Predictions of a model fitted to DFT for materials that may not exist

When ScSn2 on AlN(0001) is calculated with ML-r²SCAN with HSE06 band edges (remark: this method failed a lab check), the electron injection barrier is 2.41 eV. When In₀.₆₂₅Al₀.₃₇₅P/Si₀.₈₇₅Ge₀.₁₂₅, (001) orientation, at the in-plane lattice constant of Si₀.₂₅Ge₀.₇₅ is calculated with ML-HSE06+SOC (remark: this method failed a lab check), the valence-band offset (In₀.₆₂₅Al₀.₃₇₅P minus Si₀.₈₇₅Ge₀.₁₂₅) is -0.44 eV.